Surrogate-model predictions for possibly hypothetical materials (not first-principles results)

When Na$_3$WF$_7$ in No. 36 is calculated with ML-DFT-r2SCAN, the energy separation between the two lowest conduction bands is 0.08 eV.
When Ca$_5$Cs$_2$Sb$_6$ in No. 63 is calculated with ML-r2SCAN+rVV10 shifted to the HSE06 gap, the direct absorption coefficient at 589 nm is 17.4 per μm.
We ran ML-r2SCAN+U on BiMnRuO$_6$ in No. 149 and found that its average interband dielectric loss factor ε″ over the 800–2500 nm band is 8.0.
When AlN/In$_{0.1875}$Al$_{0.8125}$N, coherently strained to (10$\bar{1}$0)-oriented Al$_{0.375}$Ga$_{0.625}$N is calculated with ML-HSE06 + SOC, the estimated E$_g$(In$_{0.1875}$Al$_{0.8125}$N) is 3.91 eV.
We ran ML-r2SCAN+rVV10 shifted to the HSE06 gap on Rb$_2$VI$_5$Cl in No. 107 and found that its n(589 nm) is 2.21.
When Ba$_3$Na$_6$Sr$_2$ZnTe$_9$ in No. 72 is calculated with ML-r2SCAN+rVV10, the elastic stiffness C13 is 18 GPa.
We ran ML-DFT-r2SCAN on Y$_4$InGa$_2$Ru$_4$N$_2$ in No. 166 and found that its cohesive energy including spin-orbit coupling is 5.28 eV/atom.
When MgCoAs$_2$O$_7$ in No. 1 is calculated with ML-r2SCAN+U, the minimum lattice thermal conductivity is 1.37 W m-1 K-1.
When La$_{16}$Ir$_{10}$Pd$_2$RhW in No. 115 is calculated with ML-DFT-r2SCAN, the rms band velocity at the Fermi level is 3.95 ×10⁵ m/s.
We ran ML-DFT-r2SCAN on KSrYWO$_6$ in No. 216 (at 300 K) and found that its median heat-carrier lifetime is 0.96 ps.
We ran ML-DFT-r2SCAN on Ba$_2$AlGeAs in No. 11 and found that its valence band DOS mass is 0.63 m0.
When MgZn$_7$Se$_8$ in No. 216 is calculated with ML-DFT-HSE06, the optical refractive index is 2.41.